Task: estimate the ML-r2SCAN result for LaPd4CuZn2 intermetallic in P31c.
Answer: rigidity modulus 35.3 GPa

Q: What does ML-r²SCAN+U give for Ba1 Cu3 O6 Sr1 Y1 in C2/c?
A: The rigidity modulus is 49 GPa.

Task: estimate the ML-r2SCAN result for RhIr2Zn in P-6m2.
Answer: rigidity modulus 116 GPa

Q: What does ML-r²SCAN+rVV10 give for CsIn3Zr3Ag3 intermetallic in C2/m?
A: The rigidity modulus is 18.2 GPa.

Q: What does ML-r2SCAN give for PtTe3 (platinum telluride) in Pnma?
A: The rigidity modulus is 18.8 GPa.

Task: estimate the ML-r2SCAN result for Sc6Os6Ga17 in Fm-3m.
Answer: rigidity modulus 66 GPa

Task: estimate the ML-r2SCAN result for MoSn2Pt9 in P4/mmm.
Answer: rigidity modulus 71 GPa

Task: estimate the ML-r²SCAN+rVV10 result for Fr2NaBi intermetallic in P6_3/mmc.
Answer: rigidity modulus 6.3 GPa